Machine-learning estimates, not calculations

α-Al2O3, carbon replacing an aluminum atom next to phosphorus on the aluminum site by ML-predicted HSE06 → E_B (neutral) 2.81 eV
silicon, Ge_Si-Ni_i complex by surrogate HSE06 → binding energy associated with Ge_Si(0) + Ni_i(0) → Ge_Si–Ni_i(0) -0.07 eV
4H-SiC, Re on Si's site next to Sc on Si's site by ML-HSE06 → binding energy for Re_Si(+2) + Sc_Si(-1) → Re_Si–Sc_Si(+1) 1.17 eV
SiGe, ordered as zinc blende (the real alloy is random), K replacing a Ge atom next to P substituting for Ge by ML-estimated HSE06 → binding energy (positive if they attract) (K_Ge(-2) + P_Ge(+1) → K_Ge–P_Ge(-1)) 1.06 eV
wurtzite GaN, gallium atom at an interstitial site next to interstitial lithium by ML-HSE06 → binding energy with the Fermi level at mid-gap -0.9 eV
wurtzite ZnO, nearest-neighbor pair of interstitial N and Ga at a Zn site by surrogate HSE06 → binding energy for E_F pinned at the conduction band's bottom 0.88 eV
HfZrO4 (space group Pc), nearest-neighbour configuration of the F_O substitutional defect and a single C atom replacing Hf, an ordered alloy by surrogate HSE06 → complex binding energy for total charge -5 1.88 eV
zinc-blende ZnS, Cd on Zn's site next to Ge on Zn's site by surrogate HSE06 → binding energy (positive if they attract) (between neutral defects) 0.21 eV
MgO (space group Fm-3m), C substituting for O and the Mg vacancy on neighbouring sites by estimated HSE06 → equilibrium binding energy at mid-gap 1.46 eV
β-Si3N4 (space group P63/m), one C atom in place of a host N atom directly beside C at a site normally held by N by ML-predicted HSE06 → binding energy (positive if they attract) (C_N(0) + C_N(+1) → C_N–C_N(+1)) 0.71 eV
α-quartz SiO2, 1NN complex of Cd on the Si sublattice with one B atom in place of a host Si atom by surrogate HSE06 → binding energy with pair and constituents neutral 1.72 eV
zinc-blende GaP, extra, interstitial chromium atom beside zinc replacing a gallium atom by ML-estimated HSE06 → binding energy at E_F = the conduction band's bottom 0.16 eV
wurtzite AlN, Mo_Al-O_N complex by ML-estimated HSE06 → neutral binding energy 2.02 eV
crystalline InGaZnO4, with Ga and Zn ordered in rows, interstitial Cr next to interstitial F by ML-predicted HSE06 → stabilization energy of the pair in Cr_i(+2) + F_i(-1) → Cr_i–F_i(+1) 1.22 eV
sinoite (Si2N2O), complex of aluminum replacing a silicon atom and cadmium replacing a silicon atom by estimated HSE06 → binding energy (positive if they attract) (Al_Si(0) + Cd_Si(+1) → Al_Si–Cd_Si(+1)) 0.61 eV
monoclinic HfO2, Sn substituting for Hf immediately neighbouring K substituting for Hf by ML-estimated HSE06 → energy gain upon K_Hf(0) + Sn_Hf(0) → K_Hf–Sn_Hf(0) 0.58 eV
monoclinic ZrO2, single Na interstitial directly beside the Al_Zr substitutional defect by ML-estimated HSE06 → binding energy for all-neutral constituents 5.18 eV
rutile TiO2 (space group P42/mnm), substitutional Mg on the Ti site directly beside the Zn-on-Ti substitution by ML-estimated HSE06 → energy lowering upon pairing, Mg_Ti(0) + Zn_Ti(0) → Mg_Ti–Zn_Ti(0) 0.59 eV
cubic BN, substitutional yttrium on the boron sublattice paired with a V_N vacancy by ML-predicted HSE06 → fixed-charge binding energy for Y_B(0) + v_N(+3) → Y_B–v_N(+3) 3.54 eV
cubic BAs, substitutional Mo on the B site adjacent to Zr substituting for B by surrogate HSE06 → binding energy (positive if they attract) (Mo_B(+1) + Zr_B(+1) → Mo_B–Zr_B(+2)) -0.08 eV
cubic Y2O3, Zr atom occupying an Y site beside substitutional In on the Y sublattice by estimated HSE06 → binding energy of the complex formed via In_Y(-2) + Zr_Y(0) → In_Y–Zr_Y(-2) 0.33 eV
sphalerite-type CdTe, barium atom occupying a cadmium site next to a Br_Te substitution by ML-predicted HSE06 → charge-conserving binding energy for Ba_Cd(0) + Br_Te(+1) → Ba_Cd–Br_Te(+1) 0.35 eV
bulk 2H-MoS2, Na at a Mo site beside Cl at a S site by ML-HSE06 → binding energy in the neutral charge state 2.4 eV
zinc-blende InP, single La atom replacing In in the first coordination shell of Be at a site normally held by In by ML-estimated HSE06 → binding energy (Fermi level at the conduction band's bottom) 0.2 eV